the InAs/Ge<sub>1−x</sub>Sn<sub>x</sub> (x = 0.125) heterojunction, (110) orientation, at the in-plane lattice constant of GaAs was studied in ML-HSE06+SOC (remark: this method failed a lab check), where its E<sub>v</sub>(InAs) - E<sub>v</sub>(Ge<sub>0.875</sub>Sn<sub>0.125</sub>) equals -0.41 eV.